Machine-learning estimates, not calculations

At the ML-predicted r2SCAN+rVV10 level, I4/mmm TaNi2(110) on Pm-3m MgAu(111) shows a work of separation of 2.9 J m⁻².